Within ML-DFT-r2SCAN, Mg4AlIn8Sn9Ge2 in P4/nmm is found to have a transverse sound speed of 1.154 km/s. Within ML-DFT-r2SCAN, cubic Mg₆SnO₈ in Fm3̄m is found to have a transverse sound speed of 4.89 km/s.